Formula  Symmetry  System  Theory  Remark  Result
monoclinic AsGaSe3  C2/m  Se antisite on the As site (SeAs), under the most favorable growth conditions for the defect  ML-r²SCAN+rVV10 with HSE06 band edges  further charges may be stable  formation energy with the Fermi level at midgap 0.6 eV
tetragonal AlInP2  P-4m2  C on the P site (CP), under the most favorable growth conditions for the defect  ML-r²SCAN with HSE06 band edges  further charges may be stable  formation energy with the Fermi level at midgap 1.7 eV
tetragonal Ge3ORh2S2  I-4  Rh vacancy (VRh), under the most favorable growth conditions for the defect  ML-r²SCAN with HSE06 band edges  further charges may be stable  formation energy with the Fermi level at midgap 1.9 eV
GaAlSbAs  R3m  interstitial H  an ML model of the study of a defect (r²SCAN, against HSE06's band edges)  further charges may be stable  energy of formation of the defect with the Fermi energy at the gap centre, in the growth limit that favours it 1.7 eV
BaSe3  P-421m  Br on Se's site, in the growth that favours it most  ML-r²SCAN+rVV10 with HSE06 band edges  further charges may be stable  formation energy with the Fermi level at midgap 1.1 eV
orthorhombic calcium gallate  Pnma  Ho on the Ca site (HoCa)  an ML model of the study of a defect (r²SCAN, against HSE06's band edges)  further charges may be stable  energy of formation of the defect with the Fermi energy at the gap centre, in the growth limit that favours it -0.6 eV
monoclinic As3Se2Si  C2/m  C on the As site (CAs), under the most favorable growth conditions for the defect  ML-r²SCAN+rVV10 with HSE06 band edges  further charges may be stable  formation energy with the Fermi level at midgap 2.3 eV
cubic gallium phosphide  F-43m  C on the P site (CP), under the most favorable growth conditions for the defect  ML-r²SCAN with HSE06 band edges  further charges may be stable  formation energy with the Fermi level at midgap 1.2 eV
Sc$_3$RhO$_6$  R$\bar{3}$  sodium substitutional on scandium  an ML model of the study of a defect (r²SCAN, against HSE06's band edges)  further charges may be stable  energy of formation of the defect with the Fermi energy at the gap centre, in the growth limit that favours it 0.2 eV
orthorhombic scandium vanadate  Cmcm  N on the O site (N_{O}), under the most favorable growth conditions for the defect  ML-r²SCAN with HSE06 band edges  further charges may be stable  formation energy with the Fermi level at midgap 3.7 eV
monoclinic Ag2In2S5Zn  Cm  interstitial H (H_{i})  an ML model of the study of a defect (r²SCAN, against HSE06's band edges)  further charges may be stable  energy of formation of the defect with the Fermi energy at the gap centre, in the growth limit that favours it 1.0 eV
triclinic Ge4K4Se5Te2  P1  Ge vacancy (VGe), under the most favorable growth conditions for the defect  ML-r²SCAN+rVV10 with HSE06 band edges  further charges may be stable  formation energy with the Fermi level at midgap 1.2 eV
tetragonal F12Ga2MgZr  P42/mmc  Ga vacancy (VGa), under the most favorable growth conditions for the defect  ML-r²SCAN with HSE06 band edges  further charges may be stable  formation energy with the Fermi level at midgap 2.9 eV
rhombohedral La3O6Y  R-3  Gd on the La site (GdLa), under the most favorable growth conditions for the defect  ML-r²SCAN with HSE06 band edges  further charges may be stable  formation energy with the Fermi level at midgap 0.0 eV
orthorhombic Pd3Rb2Se4  Fddd  N on the Se site (NSe), under the most favorable growth conditions for the defect  ML-r²SCAN+rVV10 with HSE06 band edges  further charges may be stable  formation energy with the Fermi level at midgap 3.1 eV
triclinic AgAuGaNaS3  P-1  interstitial F (F_{i})  an ML model of the study of a defect (r²SCAN, against HSE06's band edges)  further charges may be stable  energy of formation of the defect with the Fermi energy at the gap centre, in the growth limit that favours it 0.8 eV
hexagonal aluminum nitride  P63mc  Si on the Al site (SiAl), under the most favorable growth conditions for the defect  ML-r²SCAN with HSE06 band edges  further charges may be stable  formation energy with the Fermi level at midgap -0.5 eV
GaV3O9  C2/c  Si on V's site  an ML model of the study of a defect (r²SCAN, against HSE06's band edges)  further charges may be stable  energy of formation of the defect with the Fermi energy at the gap centre, in the growth limit that favours it 1.5 eV
CdZn2BeS4  I-42m  P on S's site  an ML model of the study of a defect (r²SCAN+rVV10, against HSE06's band edges, with one trapped carrier's self-interaction removed)  further charges may be stable  energy of formation of the defect with the Fermi energy at the gap centre, in the growth limit that favours it 0.9 eV
tetragonal GeO8Th3  I-42m  Cl on the O site (ClO)  an ML model of the study of a defect (r²SCAN, against HSE06's band edges)  further charges may be stable  energy of formation of the defect with the Fermi energy at the gap centre, in the growth limit that favours it 2.2 eV
tetragonal AgGaMg2Te4  I-42m  Sn on the Ga site (SnGa)  an ML model of the study of a defect (r²SCAN+rVV10, against HSE06's band edges, with one trapped carrier's self-interaction removed)  further charges may be stable  energy of formation of the defect with the Fermi energy at the gap centre, in the growth limit that favours it 0.7 eV
tetragonal lutetium niobate  I41/a  Lu antisite on the Nb site (LuNb), under the most favorable growth conditions for the defect  ML-r²SCAN with HSE06 band edges  further charges may be stable  formation energy with the Fermi level at midgap -0.2 eV
monoclinic Ag2HfOTe2  C2/m  Al on the Hf site (AlHf), under the most favorable growth conditions for the defect  ML-r²SCAN with HSE06 band edges  further charges may be stable  formation energy with the Fermi level at midgap 1.2 eV
arsenopyrite-type FeSSb  -  Si on the S site (SiS), under the most favorable growth conditions for the defect  ML-r²SCAN with HSE06 band edges  further charges may be stable  formation energy with the Fermi level at midgap 1.4 eV